Machine-learning estimates, not calculations

Task: estimate the ML-HSE06 result for the Sr_Hf-Cr_i pair in monoclinic HfO2.
Answer: reaction energy gain for Sr_Hf(-2) + Cr_i(-1) → Sr_Hf–Cr_i(-3) -0.07 eV

Task: estimate the ML-predicted HSE06 result for a single Mg atom replacing Si with interstitial N as its nearest neighbour in 4H-SiC.
Answer: stabilization energy of the pair in Mg_Si(-1) + N_i(0) → Mg_Si–N_i(-1) 1.82 eV

Q: What does ML-predicted HSE06 give for the Cl-on-O substitution directly beside a single Nb atom replacing Al in θ-Al2O3 (C2/m)?
A: The binding energy (positive if they attract) (Cl_O(+1) + Nb_Al(+1) → Cl_O–Nb_Al(+2)) is -0.39 eV.

Q: What does ML-HSE06 give for a Sr_Hf substitution next to Zn in place of one Hf atom in HfZrO4 (Pc) (an ordered alloy)?
A: The pair binding energy (Sr_Hf(0) + Zn_Hf(-1) → Sr_Hf–Zn_Hf(-1)) is 1.26 eV.